A fitted model's guesses for possibly hypothetical materials:

Task: estimate the ML-r²SCAN result for Sr8Mg3ZnF24 (P-3m1) (remark: without LO-TO splitting).
Answer: highest-frequency Γ mode without LO–TO splitting 523 cm^-1

Task: estimate the ML-r²SCAN result for Ca₄Gd₄RuO₁₂ (P4) (remark: without LO-TO splitting).
Answer: highest-frequency Γ mode without LO–TO splitting 651 cm^-1

Task: estimate the ML-r²SCAN result for La₂₁Sn₃Hg₄Os₇ (Amm2) (remark: without LO-TO splitting).
Answer: highest-frequency Γ mode without LO–TO splitting 166 cm^-1

Task: estimate the ML-r²SCAN result for Ca₂SeF₂ (P1) (remark: without LO-TO splitting).
Answer: highest-frequency Γ mode without LO–TO splitting 356 cm^-1

Task: estimate the ML-r²SCAN result for Ba₂GdSbO₆ (Fm-3m) (remark: without LO-TO splitting).
Answer: highest-frequency Γ mode without LO–TO splitting 760 cm^-1

Q: What does ML-r²SCAN+U give for K₂NaMnO₄ (P-3m1) (remark: without LO-TO splitting)?
A: The highest-frequency Γ mode without LO–TO splitting is 829 cm^-1.

Q: What does ML-r²SCAN give for Sr3Al3SbSi2O14 (P321) (remark: without LO-TO splitting)?
A: The highest-frequency Γ mode without LO–TO splitting is 1011 cm^-1.

Task: estimate the ML-r²SCAN result for Hf₃Co₉Pd₃Pt (P6₃/mmc) (remark: without LO-TO splitting).
Answer: highest-frequency Γ mode without LO–TO splitting 323 cm^-1

Task: estimate the ML-r²SCAN+rVV10 result for CrIn₂PS₇ (F222) (remark: without LO-TO splitting).
Answer: highest-frequency Γ mode without LO–TO splitting 547 cm^-1

Task: estimate the ML-r²SCAN result for AlCrIn₂Ni₂O₇ (P2₁/c) (remark: without LO-TO splitting).
Answer: highest-frequency Γ mode without LO–TO splitting 724 cm^-1

Q: What does ML-r²SCANh give for CsSiTe₂ (C2/m) (remark: without LO-TO splitting)?
A: The highest-frequency Γ mode without LO–TO splitting is 500 cm^-1.

Q: What does ML-r²SCAN+rVV10 give for BaCeSb₂ (R-3m) (remark: without LO-TO splitting)?
A: The highest-frequency Γ mode without LO–TO splitting is 154 cm^-1.

Q: What does ML-r²SCAN give for LiZrNiAl (F-43m) (remark: without LO-TO splitting)?
A: The highest-frequency Γ mode without LO–TO splitting is 433 cm^-1.

Q: What does ML-r²SCAN give for CsCuO₂ (Cmcm) (remark: without LO-TO splitting)?
A: The highest-frequency Γ mode without LO–TO splitting is 675 cm^-1.

Task: estimate the ML-r²SCAN+rVV10 result for Hf₂O₃Te (Pmn2₁) (remark: without LO-TO splitting).
Answer: highest-frequency Γ mode without LO–TO splitting 684 cm^-1

Q: What does ML-r²SCAN give for fergusonite YbNbO₄ (remark: without LO-TO splitting)?
A: The highest-frequency Γ mode without LO–TO splitting is 794 cm^-1.